{"compound": "AuCuSe4", "space_group": "P2/c", "system": "neutral Cu vacancy defect (VCu), Cu-rich regime", "method": "ML-DFT-r2SCAN", "ΔM_net [μB]": 0.0}
{"compound": "HfO6PbSr2", "space_group": "P2_1/c", "system": "neutral O vacancy defect (VO), O-rich regime", "method": "ML-r2SCAN+U", "ΔM_net [μB]": 0.0}
{"compound": "B2CTh", "space_group": "Pmma", "system": "neutral Th vacancy defect (VTh), Th-rich regime", "method": "ML-DFT-r2SCAN", "ΔM_net [μB]": 0.0}
{"compound": "Sr7C3", "space_group": "Pnma", "system": "neutral C vacancy, C-rich", "method": "ML-DFT-r2SCAN", "ΔM_net [μB]": 0.0}
{"compound": "Pt2ScInTe5", "space_group": "P3m1", "system": "neutral Pt vacancy, Pt-rich", "method": "ML-DFT-r2SCAN", "ΔM_net [μB]": 0.0}
{"compound": "Zr2Ni21B6", "space_group": "Fm-3m", "system": "neutral B vacancy, B-rich", "method": "ML-DFT-r2SCAN", "ΔM_net [μB]": 0.0}
{"compound": "In6LaO12", "space_group": "R-3", "system": "neutral In vacancy defect (VIn), In-rich regime", "method": "ML-DFT-r2SCAN", "ΔM_net [μB]": -0.3}
{"compound": "Ga2Ru", "space_group": "Fddd", "system": "neutral Ga vacancy defect (VGa), Ga-rich regime", "method": "ML-r2SCAN+rVV10", "ΔM_net [μB]": 0.0}
{"compound": "ordered Ca0.8Sr0.2S", "space_group": "I-4m2", "system": "neutral S vacancy defect (VS), S-rich regime", "method": "ML-DFT-r2SCAN", "ΔM_net [μB]": 0.0}
{"compound": "Y7InO12", "space_group": "C2/c", "system": "neutral O vacancy, O-rich", "method": "ML-DFT-r2SCAN", "ΔM_net [μB]": 0.0}
{"compound": "O5TaV", "space_group": "P2_1/c", "system": "neutral Ta vacancy defect (Va_Ta), Ta-rich regime", "method": "ML-DFT-r2SCAN", "ΔM_net [μB]": 1.1}
{"compound": "AuSi6Zn3", "space_group": "R-3m", "system": "neutral Zn vacancy defect (VZn), Zn-rich regime", "method": "ML-DFT-r2SCAN", "ΔM_net [μB]": 0.0}
{"compound": "Ni2OSr", "space_group": "P6_3/mmc", "system": "neutral Sr vacancy defect (VSr), Sr-rich regime", "method": "ML-DFT-r2SCAN", "ΔM_net [μB]": 0.0}
{"compound": "Pd2PtV", "space_group": "P6_3/mmc", "system": "neutral Pt vacancy defect (Va_Pt), Pt-rich regime", "method": "ML-DFT-r2SCAN", "ΔM_net [μB]": 0.0}
{"compound": "ordered RaZr0.25Ti0.75O3", "space_group": "I4mm", "system": "neutral Ti vacancy defect (VTi), Ti-rich regime", "method": "ML-DFT-r2SCAN", "ΔM_net [μB]": 2.1}
{"compound": "HO9Sn7V", "space_group": "P4", "system": "neutral Sn vacancy defect (Va_Sn), Sn-rich regime", "method": "ML-r2SCAN+rVV10", "ΔM_net [μB]": 0.0}